Machine-learning estimates for known or invented materials

With ML-r²SCAN with HSE06 band edges, we obtain for the Ir2P/β-Ga2O3(100) interface (remark: this method failed a lab check) an electron barrier of 0.97 eV. Calculations on ScAl2N3 (Cmc21) with ML-r2SCAN yield an electronic permittivity by r2SCAN of 5.11. Calculations on Pb(001) deposited on OsB2(210) with ML-r²SCAN+rVV10 (remark: this method failed a lab check) yield a work of separation of 1.56 J/m². Calculations on CoTiF6 (R-3) (T = 300 K) with ML-r²SCAN+U yield an isotopically pure lattice thermal conductivity of 4.4 W/(m K).